Estimates, from a fitted model

# ML-estimated modulus of elasticity [GPa]; ML-estimated average atomic volume [Å³/atom]
Fm-3m Ti0.97Nb0.03C0.98 463, 10.60
Co13Zn126 121, 14.18
Sn0.31Te0.69 35.0, 31.8
CdN4V2 153, 12.27
Ho2O7PrTa 205, 13.57
Immm Sc3Yb4 34.5, 33.7
C2/c Ru6Ge5 211, 14.23
Y3CN 180, 18.56